Properties predicted by machine learning for possibly hypothetical materials:

We ran ML-r²SCAN+rVV10 with HSE06 band edges on the Al(110)–1L WSSe (Se side down) interface (remark: this method failed a lab check) and found that its n-SBH is 0.7 eV. We ran ML-r²SCAN+rVV10 with HSE06 band edges on monolayer PbI2 on Pd(110) (remark: this method failed a lab check) and found that its n-SBH is 0.9 eV. When monolayer α-In2Se3 (octahedral In down) on Td-WTe2 is calculated with ML-r²SCAN+rVV10 with HSE06 band edges (remark: this method failed a lab check), the n-SBH is -0.2 eV. We ran ML-r²SCAN+rVV10 with HSE06 band edges on the Pd(111)–1L SnSe2 interface (remark: this method failed a lab check) and found that its n-SBH is 0.2 eV. When the RuO2(110)–1L MoSi2N4 interface is calculated with ML-r²SCAN+rVV10 with HSE06 band edges (remark: this method failed a lab check), the n-SBH is 1.5 eV. We ran ML-r²SCAN+rVV10 with HSE06 band edges on the PdBi2–1L h-BN interface (remark: this method failed a lab check) and found that its n-SBH is 2.5 eV. When monolayer α-In2Se3 (tetrahedral In down) on TaN(100) is calculated with ML-r²SCAN+rVV10 with HSE06 band edges (remark: this method failed a lab check), the n-SBH is 0.2 eV. We ran ML-r²SCAN+rVV10 with HSE06 band edges on the Mg(10-10)–1L MoSe2 interface (remark: this method failed a lab check) and found that its n-SBH is 0.5 eV.